At the ML-r2SCAN meta-GGA level, a (100) slab of Ta₄C₃As [Pm3̄m] shows a DFT-r2SCAN adsorption energy of atomic hydrogen of -0.2 eV.